Machine-learning estimates for possibly hypothetical materials

amorphous B43Sr33Si24 oxide was studied in ML-r²SCAN (remark: a learned potential made the glass), where its εs equals 7.37. the Si0.0625Ge0.9375/In0.4375Al0.5625As0.375P0.625 heterojunction grown on Si(110) was studied in ML-HSE06 + SOC (remark: this method failed a lab check), where its electron barrier from the first layer into the second layer equals -0.12 eV. a-Mg0.5Si0.5O1.09N0.27/GaN was studied in ML-r2SCAN with hybrid band edges (remark: a learned potential made the glass; this method failed a lab check), where its electron barrier from the semiconductor into the insulator equals 2.53 eV. Within ML-r2SCAN+rVV10, the interface between Rh(001) and Sn-terminated SrSnO3(010) (remark: this method failed a lab check) is found to have a W_sep of 2.23 J/m^2.